Estimates for ideal, clean interfaces

With ML-predicted r²SCAN+rVV10, we obtain for Co(0001) (P6₃/mmc)/La₂O₂Te(103) (I4/mmm) (remark: this method failed a lab check: work of separation) a work of separation W_sep of 1.4 J m⁻². With ML-predicted r²SCAN+rVV10, we obtain for P-421c Pd4Se(110) on Cc Cu2SiSe3(010) (remark: this method failed a lab check: work of separation) a work of separation W_sep of 2 J m⁻². With ML-predicted r²SCAN+rVV10, we obtain for P63/mcm Hf5Si3(10-10) on R-3m Bi(01-12) a work of separation W_sep of 2.4 J m⁻². Calculations on Pmmn RuB2(110) on P-4m2 Ga2AsP(112) [zincblende (110)] with ML-predicted r²SCAN+rVV10 (remark: this method failed a lab check: work of separation) yield a work of separation W_sep of 2.1 J m⁻². Calculations on Nb₅Te₄(110) (I4/m)/W(100) (Pm3̄n) with ML-predicted r²SCAN+rVV10 yield a work of separation W_sep of 2.5 J m⁻². Calculations on ScAlN₂(100) (Pmc2₁) [wurtzite (11-20)]/4H SiC(101̄0) with ML-predicted r²SCAN+rVV10 yield a work of separation W_sep of 2.5 J m⁻². Calculations on Ti(0001) on In₂O₃(011̄2) (corundum type) with ML-predicted r²SCAN+rVV10 (remark: this method failed a lab check: a work of adhesion's change between two substrates) yield a work of separation W_sep of 5 J m⁻². Calculations on R-3m KPrO2(10-14) on C2/c GdNbO4(010) with ML-predicted r²SCAN+rVV10 yield a work of separation W_sep of 1 J m⁻². Calculations on Cu(111) on rhenium trioxide-type ReO₃(110) with ML-predicted r²SCAN+rVV10 (remark: this method has passed no lab check, and failed one on pairs that react) yield a work of separation W_sep of 0.9 J m⁻². With ML-predicted r²SCAN+rVV10, we obtain for Cu₃Au(111) on CuAl2-type Ta₂B(101) (remark: this method has passed no lab check, and failed one on pairs that react) a work of separation W_sep of 4 J m⁻². With ML-predicted r²SCAN+rVV10, we obtain for Nb₂C(100) (Pnma)/Cu₂MgSiSe₄(010) (Pmn2₁) (remark: this method failed a lab check: work of separation) a work of separation W_sep of 2.1 J m⁻². Calculations on KAuO₂(011) (Pmmm)/La₂O₃(0001) (P3̄m1) with ML-predicted r²SCAN+rVV10 yield a work of separation W_sep of 0.8 J m⁻². With ML-predicted r²SCAN+rVV10, we obtain for MoO₂(010) (P2₁/c)/Pd₃Sn(111) (Pm3̄m) a work of separation W_sep of 1.1 J m⁻². With ML-predicted r²SCAN+rVV10, we obtain for P6/mmm LaCu2(0001) on Pm-3m VTc(111) a work of separation W_sep of 4.4 J m⁻². Calculations on Rh(001) on SiC(110) (zinc blende type) with ML-predicted r²SCAN+rVV10 (remark: this method failed its lab check) yield a work of separation W_sep of 4.2 J m⁻². With ML-predicted r²SCAN+rVV10, we obtain for Fm-3m Co2MnSi(110) on Pm-3m LaMg(110) a work of separation W_sep of 2.9 J m⁻².